Estimates, from a fitted model

For each compound: ML-estimated band gap [eV]; ML-estimated hardness H [gigapascals]; ML-estimated thermal conductivity [W/mK]; ML-estimated CTE [10⁻⁶/K]; ML-estimated compression modulus [gigapascals]
Ba$_{3}$Al$_{1.9}$In$_{0.1}$P$_{4}$ 1.69 4.1 1.32 11.5 46.5
Mo2O11PbS2 (P-1) 2.96 3.0 1.57 14.9 37.6
CeV2LaO8 2.12 6.6 3.06 5.3 111
Ag$_{0.9}$Cs$_{0.1}$TiNO (Cmcm) 1.82 5.7 2.32 10.5 119
Ca$_{0.6}$Ba$_{0.4}$Sc$_{3}$AgS$_{6}$ 1.98 3.5 1.72 10.7 75
MgAg$_{2}$GeSe$_{4}$ 1.85 1.8 0.51 5.9 48.6
CaBa$_{2}$Ga$_{2}$P$_{4}$ 1.11 4.6 1.37 12.3 51
CeTeP 0.64 3.6 1.61 14.1 58
Pb$_{0.98}$Sn$_{0.02}$Se (Fm-3m) 0.18 0.51 1.59 19.5 52
Zn$_{16}$Cd$_{3}$Hg$_{6}$Te$_{23}$Se$_{2}$ 1.16 1.1 0.98 7.5 47.2
Rb$_{2}$Zn$_{5}$Si$_{3}$S$_{12}$ 3.70 2.9 1.35 14.6 31.4
Li2.5Fe0.5N 1.33 4.4 6.8 19.1 54
RbB$_{5}$PbO$_{9}$ 3.13 5.7 2.40 17.2 42.9
TmMg9Sb6P 0.78 1.7 1.65 16.3 45.5
BiFe$_{0.62}$Sc$_{0.38}$O$_{3}$ 2.16 5.2 2.18 7.8 99
InBr$_{0.9}$Cl$_{0.1}$ (Cmcm) 2.07 0.40 0.455 29.7 18.0